Estimates for ideal, clean interfaces

{"formula": "cubic Rb2Se(110)/orthorhombic BiInO3(100) interface", "xc": "ML-predicted r2SCAN+rVV10", "separation work [J/m^2]": 0.86}
{"formula": "TaN(11-20) [P-62m]/orthorhombic YAlO3(001) interface", "xc": "ML-predicted r2SCAN+rVV10", "remark": "this method failed a lab check: work of separation", "separation work [J/m^2]": 1.67}
{"formula": "α-Pt2Si(101)/α-MoGe2(001) interface", "xc": "ML-predicted r2SCAN+rVV10", "separation work [J/m^2]": 2.96}
{"formula": "Fm-3m MgS(100) on I4/mmm Ba2ZrO4(001)", "xc": "ML-predicted r2SCAN+rVV10", "separation work [J/m^2]": 0.54}
{"formula": "rhombohedral Y2C(0001)/orthorhombic Y4C5(100) interface", "xc": "ML-predicted r2SCAN+rVV10", "separation work [J/m^2]": 1.4}
{"formula": "R-3m KSmS2(0001) on R-3m Sb2Te2Se(0001)", "xc": "ML-predicted r2SCAN+rVV10", "separation work [J/m^2]": 0.26}
{"formula": "NbSi2(0001) (C40 structure) with a La(001) overlayer", "xc": "ML-predicted r2SCAN+rVV10", "remark": "this method has passed no lab check, and failed one on pairs that react", "ideal work of separation (W_sep) [J/m^2]": 2.65}
{"formula": "cubic Ir(111)/rhombohedral KErS2(0001) interface", "xc": "ML-predicted r2SCAN+rVV10", "remark": "this method failed a lab check: work of separation", "separation work [J/m^2]": 0.48}
{"formula": "Fm-3m Ca(111) on Pm-3m Pd3Sn(111)", "xc": "ML-predicted r2SCAN+rVV10", "separation work [J/m^2]": 2.51}
{"formula": "wurtz-stannite AgCd2GaS4(100)/orthorhombic CaBr2(100) interface", "xc": "ML-predicted r2SCAN+rVV10", "separation work [J/m^2]": 0.44}
{"formula": "orthorhombic ZrPtGe(100)/cubic LaPt2(111) interface", "xc": "ML-predicted r2SCAN+rVV10", "separation work [J/m^2]": 3.05}
{"formula": "Fd-3m Ti2C(100) on P63/mmc PtSb(10-11)", "xc": "ML-predicted r2SCAN+rVV10", "separation work [J/m^2]": 3.11}
{"formula": "R-3m AgInO2(01-12) on P4/nmm BaHBr(001)", "xc": "ML-predicted r2SCAN+rVV10", "separation work [J/m^2]": 0.51}
{"formula": "γ′-Cu3Al(100)/orthorhombic Ir2Si(010) interface", "xc": "ML-predicted r2SCAN+rVV10", "separation work [J/m^2]": 3.86}
{"formula": "TaN-terminated TaN(10−11) (tungsten carbide structure) with a Zr(0001) overlayer", "xc": "ML-predicted r2SCAN+rVV10", "remark": "this method has passed no lab check, and failed one on pairs that react", "ideal work of separation (W_sep) [J/m^2]": 4.55}
{"formula": "hcp Os(0001)/trirutile MgSb2O6(001) interface", "xc": "ML-predicted r2SCAN+rVV10", "remark": "this method failed a lab check: work of separation", "separation work [J/m^2]": 3.19}